Predictions of a model fitted to DFT for possibly hypothetical materials

When Bi4AuSn (C2/c, No. 15) is calculated with ML-r²SCAN, the estimated E_gap is 0.00 eV. When NbAuGa2 (P4/mmm) is calculated with ML-r²SCAN, the formation energy from the elements is -0.26 eV/atom. When 1T-TaS2/1L PdSe2 is calculated with ML-r2SCAN+rVV10, the work per unit area to rigidly separate the interface is 0.29 J/m^2. We ran ML-r2SCAN with HSE06 band edges on a vacancy on the N sublattice in NH4CoBr3 (P-1, No. 2) (remark: further charges may be stable) and found that its trap level Et − Ev (0/+1) is 1.25 eV. We ran ML-r²SCAN on the (11-20) surface of Cd5Te4S (R3m) (from the bulk band edges) and found that its ionization potential is 5.45 eV. We ran ML-r2SCAN+rVV10 on CuAl(10-1) with a V3Si(110) overlayer, lattice match 2 (remark: this method failed a lab check) and found that its work per unit area to separate the interface into two free surfaces is 4.41 J/m^2. We ran ML-r2SCAN+D3 on amorphous As22Sb7Se71 (remark: a learned potential made the glass) and found that its energy of formation is -0.01 eV/atom. When an isolated Co solute atom in ω-hafnium metal is calculated with ML-r²SCAN, the solution enthalpy referenced to the pure solute element is 0.99 eV. When amorphous Fe-Co-B (30 at.% Co and 13 at.% B, balance Fe) is calculated with ML-r²SCAN (remark: a learned potential made the glass), the formation energy E_f is 0.04 eV/atom. When CuZn(110) in contact with SrHfO3(001) is calculated with ML-r2SCAN+rVV10 (remark: this method failed a lab check), the reversible work per unit area to separate the interface into two free surfaces is 1.12 J/m^2. When Cs2MnCl4 (I4/mmm) is calculated with ML-r2SCAN+U+rVV10, the B0 is 23.3 GPa. We ran ML-r2SCAN+rVV10 with HSE06 band edges on a film of TaIr3(100) on AgInO2(01-12) (remark: this method failed a lab check) and found that its n-SBH is -0.11 eV. When La3AsS3 (R3c, No. 161) is calculated with ML-r2SCAN and PBEsol+U, the ε∞ is 10.5. When La2AcWO6Cl3 (P2_1/m, No. 11) is calculated with ML-r2SCAN+rVV10, the electron band mass is 4.5 m0. We ran ML-r2SCAN0 on KRaP3O9·3H2O (P-1) and found that its estimated E_gap is 7.71 eV. We ran ML-r2SCAN+rVV10 on monolayer ZrS2 on Rh(100) and found that its work per unit area to rigidly separate the interface is 2.31 J/m^2. When Ba2ZnO4 (I4/mmm, No. 139) is calculated with ML-r²SCAN, the modulus of elasticity in shear is 36.5 GPa. When the Cs2ReO3F3 (100) surface (Pnma, No. 62) (from the bulk band edges) is calculated with ML-r2SCAN+rVV10, the ionization potential is 6.41 eV. We ran ML-r2SCAN+rVV10 with HSE06 band edges on a S interstitial in SnS (stannous sulfide) (Pnma, No. 62) (growth conditions most conducive to defect formation) (remark: further charges may be stable) and found that its formation energy with the Fermi level at midgap is 2.03 eV. When H31C22N2ClO7 (P2/m) is calculated with ML-r2SCAN+rVV10, the formation energy from the elements is -0.29 eV/atom. We ran ML-r2SCAN+rVV10 on hexagonal MoTe2(0001) with a Ca2Si(100) overlayer (remark: this method failed a lab check) and found that its work per unit area to separate the interface into two free surfaces is 0.60 J/m^2. We ran ML-r2SCAN+rVV10 on amorphous germanium gallium silicon oxide (Ge0.46Ga0.4Si0.14O1.8) (remark: a learned potential made the glass) and found that its formation energy E_f is -1.97 eV/atom. When Zn5TeSe4 (P3m1, No. 156) is calculated with ML-HSE06+D3, the estimated E_gap is 1.32 eV. We ran ML-r2SCAN with hybrid band edges on amorphous Ta1O1.52P0.65 on monolayer MoSe2 (remark: a learned potential made the glass; this method failed a lab check) and found that its electron injection barrier is 0.56 eV. We ran ML-r2SCAN+rVV10 on amorphous tellurium lead oxide (Te0.74Pb0.26O1.74) (remark: a learned potential made the glass) and found that its formation energy E_f is -1.15 eV/atom. When ZrTaN3 (P1) is calculated with ML-revTPSS, the formation energy from the elements is -1.44 eV/atom. We ran ML-G0W0 with spin-orbit coupling on Mg5Se4S (I-4, No. 82) and found that its estimated E_gap is 4.66 eV. When Pd2TlS3 in bilayer form is calculated with ML-r2SCAN+rVV10 (remark: this method failed a lab check), the energy per unit area required to separate the layers is 0.501 J/m^2. We ran ML-r2SCAN+rVV10 with HSE06 band edges on TaSe2/1L WSi2N4 (remark: this method failed a lab check) and found that its n-SBH is 2.33 eV. We ran ML-r2SCAN+rVV10 on amorphous Ge17Ga8Se43Te32 (remark: a learned potential made the glass) and found that its ρ is 4.83 g/cm³. We ran ML-r2SCAN+rVV10 with HSE06 band edges on Ir(111)/1L PbI2 (remark: this method failed a lab check) and found that its n-SBH is 0.38 eV. We ran ML-r²SCAN on amorphous silicon lanthanum tantalum oxide (Si0.61La0.28Ta0.11O1.915) (remark: a learned potential made the glass) and found that its estimated band gap including tail states is 4.30 eV.